{"formula": "orthorhombic stannic fluoride", "sg": "No. 43", "case": "S substituting for F", "xc": "ML-r2SCAN with HSE06 band edges", "remark": "further charges may be stable", "(0/1−) defect level above the top of the valence band [eV]": 4.8}
{"formula": "Hf7ZrSi3Sn", "sg": "Pm-3", "xc": "ML-DFT (r2SCAN)", "estimated band gap [eV]": 0.0}
{"formula": "non-crystalline 48.1Al2O3-51.9CaO (mol%)", "xc": "ML-r2SCAN with HSE06's shift", "remark": "a learned potential made the glass; this method failed a lab check", "estimated Tauc gap [eV]": 5.4}
{"formula": "amorphous Ge69Lu19Mo12 oxide", "xc": "ML-DFT (r2SCAN)", "remark": "a learned potential made the glass", "static relative permittivity": 8}
{"formula": "monolayer MoSe2 on Ir(110)", "xc": "ML-r2SCAN+rVV10", "unrelaxed W_sep [J m-2]": 1.6}
{"formula": "bismuth(01-15) (R-3m)/barium oxide (100) (Fm-3m)", "xc": "ML-r2SCAN+rVV10", "remark": "this method failed a lab check", "work of separation (WoS) [J m-2]": 0.4}
{"formula": "RbBa2TiO4F", "sg": "I4/mcm", "xc": "ML-DFT (r2SCAN)", "optical dielectric constant": 3.3}
{"formula": "monoclinic Al3(AsO4)2(O2)4", "sg": "No. 7", "xc": "ML-r2SCAN+U", "B_0 [GPa]": 54}
{"formula": "orthorhombic MnGeBO5", "sg": "No. 62", "xc": "ML-hybrid DFT (HSE06)", "estimated band gap [eV]": 3.5}
{"formula": "monoclinic PdAg5Au6", "sg": "No. 12", "xc": "ML-DFT (r2SCAN)", "modulus of rigidity [GPa]": 31}
{"formula": "orthorhombic NbPdSn", "sg": "No. 62", "case": "interchange of one Nb atom and one Pd atom, charge: 0", "xc": "ML-DFT (r2SCAN)", "site-exchange energy for two neighboring atoms [eV]": 1.1}
{"formula": "tetragonal V2ZnAl5 (112) surface", "sg": "No. 115", "xc": "ML-DFT (r2SCAN)", "electron work function [eV]": 4.3}